Neural-network predictions for materials that may not exist (not calculations).

| compound | space group | method | remark | result |
|---|---|---|---|---|
| tetragonal Zr$_{12}$AgGe$_3$ | P4/mmm, no. 123 | ML-r2SCAN | - | G 48.3 GPa |
| triclinic Cs$_{12}$Rb$_3$Dy$_3$Bi$_4$Au$_{18}$ | P-1, no. 2 | ML-r2SCAN | - | formation energy -0.53 eV per atom |
| a-SiAlZrO$_x$ (Si:Al:Zr = 81:14:5) | - | ML-r2SCAN | a learned potential made the glass | DC dielectric constant 4.43 |
| TaNbZn3Ni4Ir | P1 | ML-r2SCAN | - | G 63 GPa |